# Values estimated by a neural network for real and hypothetical materials (not first-principles results)

Crystal	Theory	Remark	φ$_{Bn}$ [eV]
Td-MoTe$_2$–ML α-In$_2$Se$_3$ (octahedral In down) interface	ML-r²SCAN+rVV10 with HSE06 band edges	this method failed a lab check	-0.2
Hf (10$\bar{1}$0)–ML phosphorene interface	ML-r²SCAN+rVV10 with HSE06 band edges	this method failed a lab check	1.0
monolayer PdSe2 on Mg(0001)	ML-r²SCAN+rVV10 with HSE06 band edges	this method failed a lab check	0.9
monolayer PdS2 on PtTe2	ML-r²SCAN+rVV10 with HSE06 band edges	this method failed a lab check	0.5
monolayer GaS on ZrC(100)	ML-r²SCAN+rVV10 with HSE06 band edges	this method failed a lab check	0.4
Y (0001)–ML GaSe interface	ML-r²SCAN+rVV10 with HSE06 band edges	this method failed a lab check	1.6
VSe$_2$–ML BiOBr interface	ML-r²SCAN+rVV10 with HSE06 band edges	this method failed a lab check	0.3
monolayer MoSSe (S side down) on Cu3Au(111)	ML-r²SCAN+rVV10 with HSE06 band edges	this method failed a lab check	0.4
monolayer MoSe2 on Zn(10-10)	ML-r²SCAN+rVV10 with HSE06 band edges	this method failed a lab check	0.7
monolayer BiOBr on NbC(100)	ML-r²SCAN+rVV10 with HSE06 band edges	this method failed a lab check	-0.6
monolayer PtTe2 on TaC(100)	ML-r²SCAN+rVV10 with HSE06 band edges	this method failed a lab check	0.5
monolayer Sb2Te3 on As(01-12)	ML-r²SCAN+rVV10 with HSE06 band edges	this method failed a lab check	0.0
Ir (111)–ML GeSe interface	ML-r²SCAN+rVV10 with HSE06 band edges	this method failed a lab check	0.9
Ti (0001)–ML PdSe$_2$ interface	ML-r²SCAN+rVV10 with HSE06 band edges	this method failed a lab check	1.2
monolayer BiOBr on ZrTe2	ML-r²SCAN+rVV10 with HSE06 band edges	this method failed a lab check	0.1
monolayer Bi2Se3 on Sb(01-12)	ML-r²SCAN+rVV10 with HSE06 band edges	this method failed a lab check	-0.7
Cd (10$\bar{1}$0)–ML BiOCl interface	ML-r²SCAN+rVV10 with HSE06 band edges	this method failed a lab check	-0.3
monolayer SnO on Al(110)	ML-r²SCAN+rVV10 with HSE06 band edges	this method failed a lab check	1.6
monolayer PtTe2 on Os(0001)	ML-r²SCAN+rVV10 with HSE06 band edges	this method failed a lab check	1.0
As (0001)–ML PtTe$_2$ interface	ML-r²SCAN+rVV10 with HSE06 band edges	this method failed a lab check	0.4
Co (0001)–ML GaSe interface	ML-r²SCAN+rVV10 with HSE06 band edges	this method failed a lab check	0.7
PdBi$_2$–ML MoSSe (S side down) interface	ML-r²SCAN+rVV10 with HSE06 band edges	this method failed a lab check	0.2
monolayer PdS2 on PtTe	ML-r²SCAN+rVV10 with HSE06 band edges	this method failed a lab check	0.8